Estimated by a model fitted to DFT

When MgMoO4(110) covered by Cr3C(010) is calculated with estimated r²SCAN+rVV10 (remark: this method failed a lab check: work of separation), the work of separation (WoS) is 2.1 J/m^2.